Rough figures, taken from calculations and perturbed at random

{"formula": "m-ZrO2", "case": "nearest-neighbour configuration of substitutional Y on the Zr site and N occupying one O site", "xc": "approximate HSE06", "transition level above valence band (+1/-2) [eV]": 2.59}
{"formula": "diamond cubic Si", "case": "C at a Si site paired with C on the Si site", "xc": "approximate HSE06", "binding energy (positive if they attract) (C_Si(0) + C_Si(0) + 2 e⁻ → C_Si–C_Si(-2)) [eV]": -0.63}
{"formula": "hexagonal GaN", "case": "Cd_Ga-Ga_i pair", "xc": "approximate HSE06", "+2/0 level, VBM-referenced [eV]": 2.6}
{"formula": "4H-SiC", "case": "Cl at a C site next to a F interstitial", "xc": "approximate HSE06", "binding energy (positive if they attract) (Fermi level at the valence band's top) [eV]": -0.19}